Predictions of a model fitted to DFT for materials that may not exist (not simulated directly).

HgZnTe (Hg fraction 0.625)/CdSeTe (Te fraction 0.4375), (001) orientation, at the in-plane lattice constant of ZnTe by ML-HSE06 + spin-orbit coupling (remark: this method failed a lab check) => VBO (Hg0.625Zn0.375Te − CdSe0.5625Te0.4375) 0.64 eV
MgHgSi2As4 (space group I-4), B interstitial by an ML model of the study of a defect (r2SCAN, against HSE06's band edges) (remark: further charges may be stable) => defect formation energy E_f (E_F at midgap, most favorable chemical potentials) 3.52 eV
GeTeS glass (atomic ratio Ge:Te:S = 17:28:55) by ML-r2SCAN+rVV10 (remark: a learned potential made the glass) => ΔE_f -0.08 eV atom⁻¹
Sr3BeSn5O9 (space group Pbcn), at 300 K by ML-DFT (r2SCAN) => lattice thermal conductivity κ_l in the absence of isotopic disorder 1.61 W m⁻¹ K⁻¹
ZrGe2/AlN(000-1) by ML-r2SCAN with HSE06 band edges (remark: this method failed a lab check) => φ_Bn 2.67 eV
β-Al0.5In0.25Ga1.25O3/β-Al0.75In0.25GaO3 on β-Al0.75In0.25GaO3(−201) by an ML model of a dielectric-dependent hybrid + spin-orbit coupling (remark: this method failed a lab check) => CBO (β-Al0.75In0.25GaO3 − β-Al0.5In0.25Ga1.25O3) 0.25 eV
GeAsTeSe glass (atomic ratio Ge:As:Te:Se = 46:5:31:18) by ML-r2SCAN with HSE06's shift (remark: a learned potential made the glass; this method failed a lab check) => estimated E_Tauc 0.49 eV
Sm2Mo2C3 (space group C2/m) by ML-DFT-PBEsol => elastic shear modulus 88 GPa
Na2ScCd4SbSe7S (space group P-1) by ML-DFT (r2SCAN) => m_h* 1.08 m0
RhTa4S8 (space group P63/mmc) by ML-DFT (r2SCAN) => ΔE_f -1.18 eV atom⁻¹
Bi5Ta2O12 (space group C2/m), Bi–Ta exchange defect, charge: 0 by ML-DFT (r2SCAN) => energy cost of swapping two nearby atoms 1.16 eV
P63/mmc Ti2AlC(0001) on P63mc AlN(11-20) by ML-r2SCAN+rVV10 with HSE06 band edges (remark: this method failed a lab check) => φ_Bn 2.20 eV